Ba2EuTaO6 (R-3) / ML-r²SCAN / vib. free energy (50 K) 48.6 meV/atom
CsBe2(BO3)F2 (R32) / ML-r²SCAN / vib. free energy (50 K) 95.8 meV/atom
SbMnSe$_2$I (Pnma) / ML-r2SCAN+rVV10 / vib. free energy (50 K) 20.2 meV/atom
TeCrSnO6 (P42nm) / ML-r²SCAN / vib. free energy (50 K) 75.2 meV/atom
In$_3$PtBr$_7$Cl (Pna2$_1$) / ML-r2SCAN+rVV10 / vib. free energy (50 K) 18.2 meV/atom
HoSeF (P4/nmm) / ML-r²SCAN / vib. free energy (50 K) 33.0 meV/atom
CoAlO$_3$ (cobalt aluminum oxide) (R-3c) / ML-r2SCAN+U / vib. free energy (50 K) 91.0 meV/atom
Cs$_2$HgF$_4$ (cesium mercury fluoride) (I4/mmm) / ML-r²SCAN / vib. free energy (50 K) 22.9 meV/atom
Ca2MnSbO6 (P21/m) / ML-r2SCAN+U / vib. free energy (50 K) 64.1 meV/atom
Li5Tb4Sn4O16F (I-4) / ML-r²SCAN / vib. free energy (50 K) 64.7 meV/atom
Ba$_4$SrMn$_2$MoO$_{12}$ (R3m) / ML-r2SCAN+U / vib. free energy (50 K) 57.4 meV/atom
Ba-Mg-Sn compound Ba$_3$MgSn$_2$ (Ibam) / ML-r²SCAN / vib. free energy (50 K) 15.0 meV/atom